Estimates, from a fitted model

# ML-estimated fundamental gap [eV]; ML-estimated volume per atom V₀ [Å³]; ML-estimated electronic permittivity; ML-estimated bulk modulus [GPa]
Ir<sub>0.603</sub>In<sub>0.067</sub>Se<sub>2</sub>: 0.93 21.1 14 69
Ba<sub>5</sub>Dy<sub>3</sub>Ag<sub>7</sub>Te<sub>13</sub>: 1.28 31.6 8 37.5
Cs<sub>2</sub>Li<sub>0.95</sub>Na<sub>0.05</sub>AsO<sub>4</sub> (Cmc2<sub>1</sub>, no. 36): 5.24 18.81 2.7 33.1
Sr<sub>1.75</sub>Ca<sub>0.25</sub>MgCo<sub>2</sub>O<sub>6</sub>: 1.69 12.16 4.4 139
Co<sub>0.58</sub>Fe<sub>2.42</sub>O<sub>4</sub>: 1.71 10.33 5.8 188
Mn3Co4Sb2O12: 2.15 11.12 4.2 160
SmAgMgP2: 1.03 20.9 11 69
Rb<sub>3</sub>V<sub>3</sub>Bi<sub>2</sub>O<sub>12</sub> (C2/c, no. 15): 2.59 17.25 3.7 34.2
Cs<sub>4</sub>K<sub>2</sub>CuSi<sub>1.9</sub>Ti<sub>0.1</sub>O<sub>8</sub>: 2.70 19.72 2.8 40.6
Zn<sub>0.9</sub>Cd<sub>0.1</sub>Ga<sub>2</sub>Se<sub>4</sub>: 2.42 24.0 6.5 46.7
Li<sub>2</sub>Al<sub>2</sub>Se<sub>3</sub>S: 4.19 22.1 4.4 44.3
Na<sub>2</sub>Se<sub>0.04</sub>S<sub>0.96</sub>Mo<sub>2</sub>O<sub>10</sub>: 3.56 13.65 3.2 38.4
Rb<sub>2</sub>Cd(SiSe<sub>3</sub>)<sub>2</sub>: 2.64 29.4 4.7 19.8
Hf0.94Mn0.06S2: 2.02 22.2 7.1 40.3
Ta5Ba16N19: 1.94 21.3 5.6 61
Ca<sub>3.28</sub>Y<sub>0.72</sub>Bi<sub>3</sub>: 0.34 31.6 12 40.0